Approximate values: calculated results with some random noise added.

Result for a nearest-neighbor Sn_{Hf}–S_{O} pair in monoclinic HfO2 (remark: S_O–Sn_Hf(+8) has rearranged away from the named sites; the host may rearrange around S_O–Sn_Hf(+8); S_O–Sn_Hf(+8) may not be converged; a level of S_O–Sn_Hf may be missing), approximate HSE level, metastable E(7+/8+) - E_VBM: 3.3 eV.
Next is a nearest-neighbor Ta_{Hf}–Sr_{Hf} pair in monoclinic HfO2 (remark: the host may rearrange around Sr_Hf–Ta_Hf(+2); the host may rearrange around Sr_Hf–Ta_Hf(+1)), where approximate HSE puts the E_CBM - E(+/2+) at about 5.4 eV.
The approximate HSE06+SOC number for the valence-band edge of the first layer above that of the second layer of the AlP0.1875As0.8125/Ga0.625In0.375P heterojunction, strained to In0.625Ga0.375P (110) is -0.2 eV.
For C on O's site next to Si on Hf's site in HfZrO4 (Pc, an ordered alloy), we find the approximate HSE E(2-/+) - E_VBM to be 3.39 eV.
Within the approximate r2SCAN (VASP, relaxed, force limit: 0.1, k points: 4, spin orbit: False) approximation, the shift in the Schottky barrier for electrons for an amorphous Ti0.62(Si,Ge)0.38 contact on Si0.5Ge0.5 (sample 3) with Sn in place of the plane-1 Si atom at site 1 (adjacent to 3 Ti, 2 Ge and 1 Si) takes the value about -0.1 eV.
In approximate r2SCAN+rVV10 with HSE06 band edges, the conduction-band edge of the top layer above that of the bottom layer associated with a bilayer with molybdenum trioxide on top of bismuth telluride (remark: unreliable, as it has next to no gap) is -0.71 eV.
Approximate r2SCAN with hybrid band edges predicts the conduction-band offset ΔEc (insulator relative to the semiconductor) for amorphous Al0.6Si0.4O1.03N0.44 on GaN (remark: a learned potential made the glass; this method failed a lab check: barrier for electrons) to be 2.5 eV.
The approximate HSE data give the association energy for neutral pair from neutral constituents (energy released on pairing) for a nearest-neighbor Na_{i}–Ge_{Si} pair in diamond cubic Si (Fd-3m) as about 0.1 eV.
The conduction-band edge of the top layer above that of the bottom layer for a bilayer with tin diselenide on top of germanium monohydride (remark: unreliable, as it has next to no gap), according to approximate r2SCAN+rVV10 with HSE06 band edges, is about -1.62 eV.
